Throughout this document, values are a machine-learned model's estimates of what the named functional would produce, not calculations or measurements. Some random noise has been added.

Method: surrogate r2SCAN+rVV10; property: relaxed work of separation; structure: the Ru(0001)/tetragonal zirconia-type HfO2(001) stack with 0.17 ML of Si between the layers (remark: this method failed a lab check: a work of adhesion's change between two substrates); value: 1.06 J/m2.
The surrogate r2SCAN+rVV10 functional places the interfacial work of separation for the CuAu(101)/tetragonal zirconia-type HfO2(101) interface after the addition of 13.4 Ti atoms per square nanometre (remark: this method failed a lab check: a work of adhesion's change between two substrates) at about 3.0 J/m2.
Within surrogate HSE06, the binding energy for the F_Ge substitutional defect immediately neighbouring Pt occupying one Ge site in SiGe (F-43m) (remark: all defects neutral) comes to 0.90 eV.
We consider one Pd atom in an interstitial position at the Si(001) face beneath a layer of amorphous In0.9P0.1O1.6 (remark: an idealized interface; a learned potential made the glass), for which the surrogate r2SCAN segregation energy (final minus initial energy as the dopant leaves the semiconductor interior for the best interface site) is -1.2 eV.
Turning to the Ta(110)/ZrO2-ended BaZrO3(001) (cubic perovskite structure) junction incorporating 1 ML of H (remark: this method failed a lab check: a work of adhesion's change between two substrates), the surrogate r2SCAN+rVV10 work of separation after relaxation amounts to 1.0 J/m².
[surrogate r2SCAN] The relaxed work of separation (cost per unit area of detaching the film, with the impurity on the more favourable face) for the Ir(001)-on-ReO3(110) (rhenium trioxide structure) interface carrying an amount of C equivalent to 0.62 ML (remark: not checked against measurements) is 0.9 J/m².
Question: For the 1NN complex of the Cu_i defect with one Fe atom in an interstitial position in anatase TiO2, what is the pair binding strength (energy by which the neutral pair lies below its separate neutral constituents) in surrogate HSE06? Answer: 0.1 eV.
Within surrogate HSE06, the pair stabilization energy (energy saved by combining two neutral defects into a neutral complex) for an extra Li atom between lattice sites immediately neighbouring substitutional Pd on the In site in zinc-blende InP comes to about 0.9 eV.
In this work, the neutral-state binding energy for a defect pair in monoclinic ZrO2 with Re substituting for Zr next to a single H atom replacing O at the surrogate HSE06 level is 0.16 eV.
The surrogate r2SCAN prediction for the separation energy per unit area (after relaxation, impurity kept on the side that minimizes the energy) of a film of Ir(111) on Sr-ended orthorhombic perovskite-type SrHfO3(010) with a sheet density of 4.0e14 Ti atoms per cm² at the interface (remark: not checked against measurements) is 1.8 J/m².
